formula  space group  system  functional  remark  result
orthorhombic ThSe2O6  #33  -  ML-r2SCAN  -  heat of formation -1.98 eV/atom
trigonal Co4Si6Ni4Ag5Sn  #156  (10-11)-oriented surface  ML-r2SCAN  -  E_surf 1.35 J m-2
a-Al0.54Si0.32La0.14O0.936N0.482  -  -  an ML model of a learned potential  -  volumetric mass density 3.56 g/cc
TiSi–c-BN (110) interface  -  -  ML-r2SCAN  -  interface energy 2.87 J m-2
orthorhombic BeSrBaTe3  #43  vacant Be site, at the chemical potential limit most favorable to the defect  ML-r²SCAN+rVV10 with HSE06 band edges  further charges may be stable  midgap formation energy 0.44 eV
ZnMn3CrO8  Cm  -  ML-r²SCAN+U  -  estimated band gap Eg 0.76 eV
hexagonal Fe3SbRu  #186  Ru diffusing interstitially, path: the easiest  ML-r²SCAN on a learned potential's paths  -  diffusion barrier 0.59 eV
amorphous Ta0.9Al0.1O2.4 on monolayer WS2  -  -  ML-r²SCAN with hybrid band edges  a learned potential made the glass; this method failed a lab check  conduction band offset (insulator minus the semiconductor) 0.70 eV